glassy SiO2–Sc2O3 (80.2 mol% SiO2, 19.8 mol% Sc2O3)
functional: ML-DFT-r2SCAN
remark: a learned potential made the glass
low-frequency dielectric constant: 7.09